- MoIr4C3 in Pmmm: ML-r2SCAN shear modulus G 191 GPa
- TaCaN2 in Pnma: ML-PBEsol shear modulus G 102 GPa
- ScBi3O6 in Ia-3: ML-r2SCAN shear modulus G 37 GPa
- Ti6As5N2H2 in R-3m: ML-r2SCAN+D4 shear modulus G 43 GPa
- VNa8PH2O10 in P21/c: ML-r2SCAN shear modulus G 29 GPa
- AuRe2Hf3 in P4/mmm: ML-r2SCAN shear modulus G 78 GPa
- HfMg4WN6 in P3: ML-r2SCAN shear modulus G 93 GPa
- IrTiSr2O6 in Fm-3m: ML-r2SCAN shear modulus G 99 GPa
- AlAu6Ta2 in Pmm2: ML-r2SCAN shear modulus G 49 GPa
- In3CuY4 in P4/mmm: ML-PBEsol shear modulus G 30 GPa
- Ni21Ga7Tl2TeO13 in P4mm: ML-r2SCAN+rVV10 shear modulus G 35 GPa
- FeZr2Sb3 in P-4m2: ML-PBEsol shear modulus G 55 GPa
- LiCrGe in P63/mmc: ML-r2SCAN shear modulus G 53 GPa
- ZnCuAcP2 in P3m1: ML-r2SCAN shear modulus G 41 GPa
- ThO2 in P-3m1: ML-r2SCAN+rVV10 shear modulus G 68 GPa
- SnMg3 in R-3c: ML-PBEsol shear modulus G 17 GPa